# Surrogate-model predictions for real and hypothetical materials (not first-principles results)

Compound; Space group; System; Method; Remark; Result
PbY7Ga16Te16Se16; C2; -; ML-HSEsol; -; estimated band gap 1.0 eV
Nd2CuO4; Cmce; -; ML-DFT-PBEsol; 4f levels left out; estimated band gap 0.3 eV
amorphous In0.8Mg0.2O1.4/4H-SiC stack; -; -; ML-r2SCAN with hybrid band edges; "a learned potential made the glass; this method failed a lab check"; conduction band offset ΔEc (positive if lower in the semiconductor) -1.8 eV
Sr4PtTi3O12; P4/mnc; Na(Sr); an ML model of the study of a defect (r2SCAN, against HSE06's band edges, with one trapped carrier's self-interaction removed); further charges may be stable; defect formation energy (DFE) with EF at the center of the band gap, under defect-favoring growth conditions 0.4 eV
RbGdGeS4; P21; (001)-oriented surface, from the bulk band edges; ML-r2SCAN+rVV10; -; VBM depth below vacuum 4.1 eV
Cu3MoTe4; P-43m; (110)-oriented surface; ML-r2SCAN+rVV10; -; surface energy γ 0.6 J m-2
ScCa2GaS4; P21; V(Ga); ML-r2SCAN with HSE06 band edges; further charges may be stable; E(-/0) - E_VBM 0.1 eV
Na2O(111) (antifluorite type) with a CuAu(101) overlayer; -; -; ML-r2SCAN+rVV10 with HSE06 band edges; -; n-type Schottky barrier 2.6 eV
VB2(10-12) deposited on SiC2N4(111); -; -; ML-r2SCAN+rVV10 with HSE06 band edges; this method failed a lab check; n-type Schottky barrier 2.6 eV
CaPt2; Fd-3m; -; ML-r2SCAN, from the Fermi surface; -; directionally averaged Drude plasma energy 4.8 eV
BiGaO3/NaSbO3 grown on KNbO3(001); -; -; an ML model of a dielectric-dependent hybrid + SOC; this method failed a lab check; valence band offset ΔEv (positive if lower in the second layer) 1.4 eV
ZnGa3; Pm-3m; -; ML-r2SCAN, from the Fermi surface; -; directionally averaged Drude plasma energy 9.9 eV
amorphous Si51Mg21Nb18Ti10 oxide; -; -; ML-DFT-r2SCAN; a learned potential made the glass; static k value 8
Li2Te(111)/TaON(111) heterojunction; -; -; ML-r2SCAN+rVV10 with HSE06 band edges; -; valence band offset ΔEv (positive if lower in the substrate) 2.1 eV
MoN2; Pn-3m; -; ML-DFT-r2SCAN; -; estimated band gap 0.0 eV
KNb0.5Ta0.5O3/BaGe0.5Sn0.5O3 grown on YInO3(001); -; -; an ML model of a dielectric-dependent hybrid + SOC; this method failed a lab check; valence band offset ΔEv (positive if lower in the second layer) 0.0 eV
In2SnSiP4; Fmm2; -; ML-DFT-HSE06; -; estimated band gap 0.4 eV
a-Hf0.51Ta0.3P0.12Si0.07Ox; -; -; ML-r2SCAN with HSE06's shift; "a learned potential made the glass; this method failed a lab check"; estimated Tauc gap 5.0 eV
amorphous Hf62La22Sc16 oxide; -; -; ML-r2SCAN+rVV10; a learned potential made the glass; formation energy per atom -3.8 eV per atom
a-Ba0.49La0.35Si0.16Ox; -; -; ML-r2SCAN with HSE06's shift; "a learned potential made the glass; this method failed a lab check"; estimated Tauc gap 4.6 eV
Sr3P2O8(01-15)/MoSe2(0001) heterojunction; -; -; ML-r2SCAN+rVV10 with HSE06 band edges; -; valence band offset ΔEv (positive if lower in the substrate) -2.4 eV
AlP(110)/LiAlGe(110) heterojunction; -; -; ML-r2SCAN+rVV10 with HSE06 band edges; -; valence band offset ΔEv (positive if lower in the substrate) -1.7 eV
a-Te0.65Ge0.24Si0.11; -; -; ML-DFT-r2SCAN; a learned potential made the glass; static k value 20
In0.1875Ga0.8125As0.5Sb0.5/InSb0.125P0.875 grown on Al0.5625Ga0.4375Sb(110); -; -; ML-HSE06 + SOC; this method failed a lab check; conduction band offset ΔEc (positive if lower in the first layer) 0.0 eV